Machine-learning estimates, not calculations

{"compound": "PrPt2(110) [Fd-3m] grown on PbTiO3(100) [P4mm]", "method": "ML-estimated r2SCAN+rVV10", "remark": "this method failed a lab check: work of separation", "W_sep [J m⁻²]": 2.01}